Machine-learning estimates, not calculations

Formula, Space group, Case, Functional, Remark, Result
α-Al2O3, -, Li_Al-Si_Al complex, ML-predicted HSE06, -, Fermi-level-dependent binding energy at the conduction band's bottom -0.91 eV
"zircon, ZrSiO4", -, nearest-neighbor pair of interstitial C and Li substituting for Si, surrogate HSE06, -, binding energy at E_F = the valence band's top 1.56 eV
silicon, -, interstitial Mn and the Si_i defect side by side, estimated HSE06, -, equilibrium binding energy at mid-gap 2.13 eV
SiGe, F-43m, "interstitial Al, q = 0, ordered zinc-blende", ML-estimated r2SCAN, -, hopping barrier for long-range diffusion 1.44 eV
wurtzite GaN, -, complex of a Mn atom occupying a Ga site and an O atom at an interstitial site, ML-HSE06, shallow levels aren't counted, transition level above valence band (0/-1) 2.09 eV
α-quartz SiO2, P3221, substitutional Br on the O site next to the Li_i defect, surrogate HSE06, -, binding energy (positive if they attract) (Br_O(-1) + Li_i(-1) → Br_O–Li_i(-2)) 0.27 eV
orthorhombic Si2N2O, -, K interstitial beside Zr at a Si site, ML-HSE06, -, binding energy at E_F = mid-gap 0.39 eV
monoclinic HfO2, P21/c, Se on the O sublattice directly beside Fe occupying one Hf site, ML-predicted HSE06, shallow levels aren't counted, E(+1/-1) − E_VBM 2.21 eV
zinc-blende GaAs, -, Na on Ga's site next to interstitial H, surrogate HSE06, shallow levels aren't counted, 0/-1 level relative to the VBM 0.07 eV
BAs, F-43m, "La migration by the interstitial mechanism, zinc-blende, charge +3", surrogate r2SCAN, -, migration barrier 2.49 eV
litharge-type SnO, -, missing Sn atom beside Re replacing a Sn atom, ML-predicted HSE06, -, charge-conserving binding energy for Re_Sn(+3) + v_Sn(-2) → Re_Sn–v_Sn(+1) 1.72 eV
β-Ga2O3, C2/m, interstitial Li atom and Mn at a site normally held by Ga side by side, estimated HSE06, shallow levels aren't counted, ε(+3/+2) referenced to the valence band edge 0.24 eV
SiC, P63mc, "vacancy-mediated nitrogen diffusion, 4H, on Si's site, paired with a vacancy of Si, charge 0", ML-predicted r2SCAN, -, migration energy 5.97 eV
HfZrO4, Pc, "gallium in place of one oxygen atom next to selenium in place of one oxygen atom, an ordered alloy", ML-predicted HSE06, -, energy gain upon Ga_O(+5) + Se_O(+3) → Ga_O–Se_O(+8) -0.95 eV
tetragonal ZrO2, -, "Sb atom at an interstitial site, q = -1", ML-predicted r2SCAN, -, rate-limiting migration barrier 1.02 eV
diamond-cubic Ge, Fd-3m, Co at a Ge site beside B on the Ge site, surrogate HSE06, -, binding energy with pair and constituents neutral 0.08 eV
bulk 2H-MoS2, -, "Ni on interstitial sites, q = +2", ML-predicted r2SCAN, -, kinetic barrier to long-range diffusion 0.99 eV
bixbyite In2O3, Ia-3, Cu_In-Ni_i complex, ML-HSE06, shallow levels aren't counted, ε(+1/0) measured down from the conduction band edge 1.78 eV
zincite (ZnO), -, 1NN complex of C substituting for Zn with an interstitial Cl atom, ML-estimated HSE06, shallow levels aren't counted, +3/+1 charge-state transition energy above the VBM 1.41 eV
bixbyite Y2O3, -, complex of substitutional Ca on the Y sublattice and La at an Y site, ML-HSE06, -, binding energy (positive if they attract) (Ca_Y(-1) + La_Y(0) → Ca_Y–La_Y(-1)) 0.07 eV
rock-salt MgO, -, hydrogen atom at an interstitial site beside yttrium substituting for magnesium, surrogate HSE06, -, neutral complex dissociation energy 3.34 eV
wurtzite BeO, P63mc, N_O-Na_Be complex, ML-HSE06, -, binding energy (positive if they attract) (N_O(+1) + Na_Be(-1) → N_O–Na_Be(0)) 2.08 eV
anatase TiO2, I41/amd, nearest-neighbour pair of O substituting for Ti and the Zr-on-Ti substitution, estimated HSE06, -, charge-neutral pair binding energy 0.27 eV
wurtzite AlN, -, tin substituting for aluminum next to zinc at an aluminum site, ML-predicted HSE06, shallow levels aren't counted, transition level above valence band (+1/0) 0.41 eV
h-BN, -, nearest-neighbour pair of one Sb atom in place of a host B atom and substitutional Y on the B site, ML-predicted HSE06, -, charge-conserving binding energy for Sb_B(+1) + Y_B(0) → Sb_B–Y_B(+1) 0.67 eV
A-type lanthanum(III) oxide, -, vanadium at an interstitial site next to nitrogen at an interstitial site, ML-estimated HSE06 hybrid DFT, shallow levels aren't counted, transition level above valence band (+2/+1) 3.08 eV
zinc-blende CdTe, -, 1NN complex of Fe substituting for Cd with Ag occupying one Cd site, ML-estimated HSE06, shallow levels aren't counted, +1/0 charge-state transition energy above the VBM 0.07 eV
"crystalline InGaZnO4, with Ga and Zn ordered in rows", -, Ca on Zn's site next to Zn on Ga's site, ML-estimated HSE06, -, binding energy with pair and constituents neutral 0.09 eV
diamond (C), -, B_C substitution next to a Sc_C substitution, ML-HSE06, shallow levels aren't counted, -1/-2 thermodynamic level (from VBM) 4.66 eV
rhombohedral LaAlO3, -, interstitial Cr atoms in the +2 charge state, surrogate r2SCAN, -, rate-limiting migration barrier 1.97 eV
2H-WSe2, -, "C in place of one W atom paired with an extra, interstitial H atom", ML-estimated HSE06, -, equilibrium binding energy at the conduction band's bottom 1.86 eV
TiN, Fm-3m, "N-site Cu with an adjacent N vacancy, rock-salt", ML-r2SCAN, -, kinetic barrier to long-range diffusion 3.35 eV